# Output of a DFT surrogate for materials that may not exist (not first-principles results)

[ML-r2SCAN+rVV10] C10H13N3O7 (P2_1, monoclinic): E_form = -0.42 eV per atom
[ML-r2SCAN+rVV10] ordered In2Se1.5S1.5 (I4_1md, tetragonal): E_form = -0.68 eV per atom
[ML-r²SCAN] Ba3Ag20In14 (Pm-3m, cubic): E_form = -0.19 eV per atom
[ML-GGA-PBEsol] TaGa2Si15B8P10 (P-1, triclinic): E_form = -0.13 eV per atom
[ML-r2SCAN+rVV10] Ag6Bi3Te12As2P (R-3m, rhombohedral): E_form = -0.04 eV per atom
[ML-r²SCAN] La3IrZn3 (C2/m, monoclinic): E_form = -0.47 eV per atom
[ML-r2SCAN+rVV10] BiTaON2 (Ima2, orthorhombic): E_form = -1.17 eV per atom
[ML-r²SCAN] Cs2SrSnO3 (P2_1/m, monoclinic): E_form = -1.90 eV per atom
[ML-r²SCAN] HoUFe7C3 (Pmm2): E_form = -0.06 eV per atom
[ML-HSE] CaPt2SnO6 (P2/m): E_form = -1.34 eV per atom
[ML-r²SCAN] HfNb2Mo (P4/mmm): E_form = 0.00 eV per atom
[ML-r2SCAN+rVV10] C13H11CdNO7 (P-1, triclinic): E_form = -0.50 eV per atom